ML-r²SCAN shifted to the HSE06 gap with spin–orbit coupling gives WMoTeSe<sub>3</sub> in #187 a long-wavelength birefringence of 0.85.